formula, symmetry, system, theory, remark, result
Nb6C5, "C2/m, monoclinic", -, ML-DFT-r2SCAN, -, ρ(300 K) 33 μΩ cm
single-layer BiOBr in contact with Au(111), -, -, ML-r²SCAN+rVV10, -, work of separation without relaxation 0.4 J/m²
RhSiBi6, Pmmn, (011) surface, ML-DFT-r2SCAN, -, surface energy per unit area 0.3 J/m²
"Mg2Y contact on Si(100), with Y segregated at the interface", -, -, ML-DFT-r2SCAN, -, energy per unit interface area -0.4 J/m²
ThMgSi, P-62m, "Si and Mg on each other's sites, charge: 0", ML-DFT-r2SCAN, -, total energy change on exchanging the positions of two nearby atoms 1.6 eV
IrCuCoZnMg3, "R-3m, rhombohedral", -, ML-DFT-r2SCAN, -, K_0 102 GPa
TiSrTeO6, "P312, trigonal", -, ML-DFT-r2SCAN, -, m_h* 6 m_0
CaHgF4, Pmma, "(011) surface, from the bulk band edges", ML-DFT-HSE06, -, ionization potential (IP) 8.7 eV
elemental antimony, "R-3m, rhombohedral", isolated W impurity, ML-r²SCAN+rVV10, -, impurity solution energy relative to its pure element 3.2 eV
"Ga0.875Al0.125Sb/Ga0.125In0.875P heterostructure, pseudomorphic on Al0.25Ga0.75As(001)", -, -, ML-HSE06 + spin-orbit coupling, this method failed a lab check, conduction-band edge of In0.875Ga0.125P above that of Al0.125Ga0.875Sb -0.2 eV
"β-AlGa0.75In0.25O3/β-AlGaO3 heterostructure, pseudomorphic on β-Ga2O3(001)", -, -, an ML model of a dielectric-dependent hybrid + spin-orbit coupling, this method failed a lab check, conduction-band edge of β-AlGaO3 above that of β-AlIn0.25Ga0.75O3 0.4 eV
Ta2CaSrO7, "P-1, triclinic", -, ML-DFT-HSE06, -, ε_inf 3.9
ordered Hg0.5Cd0.5S, "P-4m2, tetragonal", indium substitutional on cadmium (In(Cd)), ML-r²SCAN with HSE06 band edges, further charges may be stable, ε(1+/0) − E_v 1.2 eV
Sc13Ni7Ge2Pb8, "P-4m2, tetragonal", -, ML-DFT-r2SCAN, -, Drude plasma frequency 2.2 eV
Ca4AcO(BO3)3, Cm, "Ac on Ca's site, in the growth that favours it most", ML-r²SCAN with HSE06 band edges, further charges may be stable, defect formation enthalpy with the Fermi energy at midgap -0.6 eV
Ba2CoNpO6, P21/c, "neutral O vacancy, O-rich", ML-DFT-r2SCAN, -, ΔE_f 4.0 eV
melt-quenched amorphous Si0.47Ta0.31Y0.11Sc0.11O1.02N0.68, -, -, ML-DFT-r2SCAN, a learned potential made the glass, form. energy -2.3 eV/atom
"In0.125Al0.4375Ga0.4375N/AlN heterostructure, pseudomorphic on GaN(10−10)", -, -, ML-HSE06 + spin-orbit coupling, this method failed a lab check, conduction-band edge of AlN above that of In0.125Al0.4375Ga0.4375N 1.1 eV
Rb2Ag2TiSe4, P42/mcm, -, ML-r²SCAN+rVV10, -, K_0 28 GPa
Y2Ba4Te2S5, "P4/mbm, tetragonal", "sulfur antisite on the tellurium site (S(Te)), in the growth regime where the defect forms most readily", ML-r²SCAN+rVV10 with HSE06 band edges, further charges may be stable, defect formation enthalpy with the Fermi energy at midgap 0.1 eV
"NaSbO3/Sr0.5Ca0.5Zr0.5Ti0.5O3 heterostructure, pseudomorphic on BaTiO3(001)", -, -, an ML model of a dielectric-dependent hybrid + spin-orbit coupling, this method failed a lab check, valence-band edge of NaSbO3 above that of Sr0.5Ca0.5Zr0.5Ti0.5O3 -0.4 eV
Fe14Ga4In7MnO37, "Pbca, orthorhombic", -, ML-r²SCAN+U, -, rigidity modulus 73 GPa
CuTeCl2, "P2_1/c, monoclinic", -, ML-r²SCAN+rVV10, -, predicted electronic band gap 0.9 eV
HfAg2I2Cl4, "P2/c, monoclinic", tellurium substitutional on chlorine (Te(Cl)), "an ML model of the study of a defect (r²SCAN+rVV10, against HSE06's band edges)", further charges may be stable, ΔE_f of the defect at midgap under optimal growth conditions for its formation 0.9 eV
Th3CMg2(01-12), "P-3m1, trigonal", -, an ML model of the study of adsorption in HSE06+D4 (starting from r²SCAN+rVV10's structures), -, HSE06+D4 adsorption energy of hydrogen -1.0 eV
"Al0.5In0.5P/GaAs heterostructure, pseudomorphic on GaAs0.375P0.625(001)", -, -, ML-HSE06 + spin-orbit coupling, this method failed a lab check, valence-band edge of In0.5Al0.5P above that of GaAs -0.8 eV
In5Cu2Ca(100), "Immm, orthorhombic", -, ML-DFT-r2SCAN, -, work function Φ 4.1 eV
Sr2HCl2F, "P-4m2, tetragonal", interstitial fluorine (F(i)), ML-r²SCAN with HSE06 band edges, further charges may be stable, acceptor ionization energy (0/1-) 1.9 eV
amorphous Hf86Ge9La5 oxide, -, -, ML-r²SCAN with HSE06's shift, a learned potential made the glass; this method failed a lab check, predicted optical band gap E_g from the Tauc plot 5.4 eV
"β-In0.5Al1.5O3/β-AlGa0.75In0.25O3 heterostructure, pseudomorphic on β-AlGaO3(001)", -, -, an ML model of a dielectric-dependent hybrid + spin-orbit coupling, this method failed a lab check, conduction-band edge of β-AlIn0.25Ga0.75O3 above that of β-Al1.5In0.5O3 -0.2 eV
ScSb3Se6, "P2_1/m, monoclinic", -, ML-DFT-HSE06, -, predicted electronic band gap 1.0 eV
HfAl2ZnN4, "I-42m, tetragonal", -, ML-DD-RSH-CAM with spin-orbit coupling, -, predicted electronic band gap 4.7 eV